Machine-learning estimates, not calculations

{"compound": "trigonal CaMg2Bi2 (0001) on top of pyrite-type RuTe2 (111)", "method": "surrogate r2SCAN+rVV10", "separation work [J/m2]": 1.13}
{"compound": "P21/m HfS3(001) on R-3m RbErO2(10-14)", "method": "surrogate r2SCAN+rVV10", "separation work [J/m2]": 0.46}
{"compound": "cubic HoTl (100) on top of β-Ta2N (0001)", "method": "surrogate r2SCAN+rVV10", "separation work [J/m2]": 3.74}
{"compound": "V (110) on YAlO3 (001) (orthorhombic perovskite type)", "method": "surrogate r2SCAN+rVV10", "remark": "this method failed a lab check: a work of adhesion's change between two substrates", "ideal work of separation (W_sep) [J/m2]": 2.46}
{"compound": "Rh (001) on Al2O3 (100) (β-gallia structure)", "method": "surrogate r2SCAN+rVV10", "remark": "this method failed a lab check: a work of adhesion's change between two substrates", "ideal work of separation (W_sep) [J/m2]": 0.93}
{"compound": "tetragonal Co2B (110) on top of trigonal Zr5Te6 (11-20)", "method": "surrogate r2SCAN+rVV10", "separation work [J/m2]": 3.44}
{"compound": "trigonal Tm2O2S (01-11) on top of pyroxene-type BiGaO3 (001)", "method": "surrogate r2SCAN+rVV10", "separation work [J/m2]": 1.02}
{"compound": "Pnma Nd2S3(101) on Fm-3m CaSe(100)", "method": "surrogate r2SCAN+rVV10", "separation work [J/m2]": 0.61}
{"compound": "cubic Cu3Au (110) on top of cubic MgSe2 (110)", "method": "surrogate r2SCAN+rVV10", "remark": "this method failed a lab check: work of separation", "separation work [J/m2]": 1.68}
{"compound": "rock-salt TbAs (100) on top of rhombohedral KYS2 (0001)", "method": "surrogate r2SCAN+rVV10", "remark": "this method failed a lab check: work of separation", "separation work [J/m2]": 0.25}
{"compound": "cubic Fe4N (111) on top of tetragonal CoSn2 (100)", "method": "surrogate r2SCAN+rVV10", "separation work [J/m2]": 2.55}
{"compound": "anti-ThCr2Si2-type La2BiO2 (103) on top of rhombohedral RbTbS2 (10-14)", "method": "surrogate r2SCAN+rVV10", "remark": "this method failed a lab check: work of separation", "separation work [J/m2]": 1.1}